# Approximate values from a learned model for possibly hypothetical materials (not first-principles results)

| compound | symmetry | system | functional | result |
|---|---|---|---|---|
| InPaI6 | C2/m, monoclinic | - | ML-r2SCAN+rVV10 | isotope-pure κ_ph at T = 300 K, averaged over directions (BTE, r2SCAN) 0.4 W m-1 K-1 |
| SrCaRuWO8 | P-1, triclinic | - | ML-r2SCANh | high-frequency dielectric constant ε_∞ 4.2 |
| PbSi2O6(10-1) surface | C2/m, monoclinic | from the bulk band edges | ML-DFT (r2SCAN) | ionization potential 8.0 eV |
| AlGaAs2(001)/Nb interface | - | - | ML-DFT (r2SCAN) | specific interfacial energy 0.3 J m-2 |